Machine-learning estimates, not calculations

hexagonal Hf2S (0001) grown on cubic HfB12 (111) was studied in ML-estimated r2SCAN+rVV10, where its work of separation equals 6.28 J/m².
Within ML-estimated r2SCAN+rVV10, Pm-3m NbIr3(111) on Cmcm Hf3AlN(001) is found to have a work of separation of 4.56 J/m².
tetragonal YSi2 (103) grown on hexagonal Be (0001) was studied in ML-estimated r2SCAN+rVV10, where its work of separation equals 1.72 J/m².
cubic LaRh2 (111) grown on tetragonal W5Si3 (101) was studied in ML-estimated r2SCAN+rVV10, where its work of separation equals 3.25 J/m².
cubic Rb2TeCl6 (100) grown on orthorhombic MgTe2O5 (001) was studied in ML-estimated r2SCAN+rVV10, where its work of separation equals 0.33 J/m².
Within ML-estimated r2SCAN+rVV10, P63/mmc Tm(10-10) on R-3m NaInS2(10-14) (remark: this method failed a lab check: work of separation) is found to have a work of separation of 2.1 J/m².
Within ML-estimated r2SCAN+rVV10, Pb (111) in contact with zircon-structured YPO4 (100) (remark: this method failed a lab check: a work of adhesion's change between two substrates) is found to have a work of separation of 0.44 J/m².
trigonal Sc2C (0001) grown on cubic TiN (100) was studied in ML-estimated r2SCAN+rVV10, where its work of separation equals 2.48 J/m².
Pnma YScO3(001) on Fm-3m Ba2MgWO6(110) was studied in ML-estimated r2SCAN+rVV10, where its work of separation equals 1.72 J/m².
Within ML-estimated r2SCAN+rVV10, tetragonal Nb3Si (100) grown on trigonal GeO2 (01-11) (remark: this method failed a lab check: work of separation) is found to have a work of separation of 3.04 J/m².
bcc K (110) grown on hexagonal TaB2 (10-11) was studied in ML-estimated r2SCAN+rVV10, where its work of separation equals 0.97 J/m².
Within ML-estimated r2SCAN+rVV10, tetragonal Ca2ZnN2 (001) grown on rhombohedral LiCoO2 (10-14) is found to have a work of separation of 1.04 J/m².
cubic LaCd (111) grown on CsCl-type NdCd (111) was studied in ML-estimated r2SCAN+rVV10, where its work of separation equals 2.46 J/m².
Within ML-estimated r2SCAN+rVV10, β-TeO3 (10-11) grown on hexagonal Na3P (10-10) is found to have a work of separation of 2.36 J/m².
tetragonal Nb5Ge3 (101) grown on TiO2 (101) [I41/amd] was studied in ML-estimated r2SCAN+rVV10 (remark: this method failed a lab check: work of separation), where its work of separation equals 2.17 J/m².
hexagonal NdGa2 (10-12) grown on hexagonal TaB2 (10-11) was studied in ML-estimated r2SCAN+rVV10, where its work of separation equals 2.32 J/m².
Within ML-estimated r2SCAN+rVV10, P42/nmc HfO2(001) on Pm-3m CsAu(110) is found to have a work of separation of 0.59 J/m².
cubic Fe (110) grown on orthorhombic FeAl3Si2 (001) was studied in ML-estimated r2SCAN+rVV10, where its work of separation equals 3.72 J/m².
Within ML-estimated r2SCAN+rVV10, cubic PbSe (111) grown on antiperovskite Na3OCl (100) is found to have a work of separation of 0.82 J/m².
tetragonal V8N (100) grown on tetragonal Ba2ZnN2 (001) was studied in ML-estimated r2SCAN+rVV10 (remark: this method failed a lab check: work of separation), where its work of separation equals 2.14 J/m².
rhombohedral CdCl2 (0001) grown on rhombohedral SrCN2 (11-20) was studied in ML-estimated r2SCAN+rVV10, where its work of separation equals 0.31 J/m².
zircon-type CaCrO4 (110) grown on antifluorite Be2C (111) was studied in ML-estimated r2SCAN+rVV10, where its work of separation equals 1.17 J/m².
Within ML-estimated r2SCAN+rVV10, monoclinic TaAs2 (20-1) grown on orthorhombic NiGe (001) is found to have a work of separation of 1.95 J/m².
Within ML-estimated r2SCAN+rVV10, Ba (110) in contact with Si3N4 (0001) (β-silicon nitride type) (remark: this method failed its lab check) is found to have a work of separation of 2.11 J/m².